# Estimates from a network trained on simulations for possibly hypothetical materials (not simulated directly)

We ran ML-r²SCAN+rVV10 on Ag(111) on MoC(10−11) (tungsten carbide structure) (remark: this method failed a lab check) and found that its ideal work of separation is 2.33 J m-2.
We ran ML-r2SCAN on the (001) face of DyHg₆ intermetallic (space group P4/mmm) and found that its workfunction is 3.84 eV.
When La₂Zn₂BN₃ (space group P2/m) is calculated with ML-HSE06, the predicted energy gap is 0.00 eV.
We ran ML-r2SCAN on ScHfCoIr (space group F-43m) and found that its plasma frequency is 4.14 eV.
We ran ML-r²SCAN+rVV10 with HSE06 band edges on Fm-3m Ag(111) on R3c BiFeO3(11-20) (remark: this method failed a lab check) and found that its electron injection barrier is 1.05 eV.
When Mg₄CuP₆I₃ (space group R3̄m) is calculated with ML-r2SCAN, the ε∞ (r2SCAN) is 6.55.
When the a-La₀.₅Si₀.₅O₁.₅N₀.₁₇/InP interface is calculated with ML-r²SCAN with hybrid band edges (remark: a learned potential made the glass; this method failed a lab check), the electron tunneling barrier is 3.16 eV.
We ran ML-r²SCAN+rVV10 on the Ni(111)–W₂C(101) interface (remark: this method failed a lab check) and found that its ideal work of separation is 4.27 J m-2.
When rubidium lutetium tungsten oxide (RbLuW₂O₈) (space group P2/c) is calculated with ML-HSE06, the predicted energy gap is 5.11 eV.
When Ba₂MgWO₆(111) on a Sb₂Te₃(0001) substrate is calculated with ML-r²SCAN+rVV10 with HSE06 band edges, the band offset VBM(film) − VBM(substrate) is -0.72 eV.
When the (33-1) surface of Ra6MgReMo2N11 (space group Cc) is calculated with ML-r2SCAN, the valence band maximum below the vacuum level is 2.55 eV.
When an isolated Al solute atom in face-centered cubic Rh is calculated with ML-r2SCAN, the E_sol relative to the pure solute element is -2.01 eV.
When Ti₃Ga on BeTe(001) is calculated with ML-r²SCAN with HSE06 band edges (remark: this method failed a lab check), the electron injection barrier is 1.75 eV.
We ran ML-r²SCAN+rVV10 on cesium magnesium scandium sulfide (CsMgScS₃) (space group Cmcm) and found that its effective mass of a hole (m*h) is 1.07 m_0.
We ran ML-r²SCAN and r²SCAN+rVV10 on barium strontium calcium sulfide (Ba₂Sr₃CaS₆) (space group P1) and found that its high-frequency relative permittivity is 4.43.
We ran ML-r2SCAN on Ba₅Au₂Ga intermetallic (space group I4/mcm) and found that its plasma frequency is 1.76 eV.
We ran ML-r²SCAN+rVV10 with HSE06 band edges on ZrSiO₄(100) on an AlSb(111)A substrate, coincidence cell 2 and found that its band offset VBM(film) − VBM(substrate) is -4.81 eV.
We ran ML-r²SCAN+rVV10 on Pt(111) on WSi-ended W5Si3(110) (W5Si3 structure) (remark: this method failed a lab check) and found that its ideal work of separation is 5.29 J m-2.
When melt-quenched amorphous scandium titanium aluminum oxide (Sc₀.₉Ti₀.₀₆Al₀.₀₄O₁.₅₃) is calculated with ML-r2SCAN (remark: a learned potential made the glass), the ε(0) is 20.3.
When RhAuZn₄ intermetallic (space group P2/c) is calculated with ML-r2SCAN, the ΔHf is -0.28 eV atom⁻¹.
When MgZn3Se4 (space group P-43m) is calculated with ML-HSEsol (remark: without LO-TO splitting), the highest optical phonon frequency at Γ is 307 1/cm.
When manganese iron selenide (Mn₂FeSe₄) (space group C2/m) is calculated with ML-r2SCAN, the plasma frequency is 2.25 eV.
We ran ML-r²SCAN with HSE06 band edges on Co on Mg's site in Ba3MgV2O9 (space group P-3m1) (remark: further charges may be stable) and found that its charge-state transition level (-/0) referenced to the VBM is 2.55 eV.
We ran ML-r²SCAN+rVV10 on K₂SiF₆(111) with a Sr(101̄0) overlayer (remark: this method failed a lab check) and found that its ideal work of separation is 0.18 J m-2.
When Mg in Ag at 400 K is calculated with ML-r2SCAN, the free energy of grain boundary segregation is -0.16 eV.
When lutetium cadmium silver chloride (Lu₂Cd₉Ag₃Cl₃₀) (space group P1̄) is calculated with ML-r²SCAN+rVV10, the B0 is 25.3 GPa.
We ran ML-r²SCAN with HSE06 band edges on Cl on O's site in Ca3Al3NbSi2O14 (space group P321) (remark: further charges may be stable) and found that its charge-state transition level (-/0) referenced to the VBM is 4.91 eV.
We ran ML-r2SCAN on SrCaAl₂B₂Te₁₂ (space group C2/m) (evaluated at temperature T = 300 K) and found that its lattice thermal conductivity κ_pure of isotopically pure material is 0.58 W m-1 K-1.
When the point defect Vac_{Se} in CaAg₂GeSe₄ (space group I4̄2m) is calculated with ML-DD-RSH-CAM (remark: further charges may be stable), the charge-state transition level (-/0) referenced to the VBM is 1.41 eV.
When the NiAl(110)–AlF₃(011̄2) interface is calculated with ML-r²SCAN+rVV10 with HSE06 band edges, the electron injection barrier is 2.06 eV.
When the (0001) surface of Hf19C16As4 (space group R-3m) is calculated with ML-r2SCAN, the workfunction is 5.61 eV.
We ran ML-HSE06 on Ge₃H₄KN₃OS₃ (space group P1̄) and found that its predicted energy gap is 3.74 eV.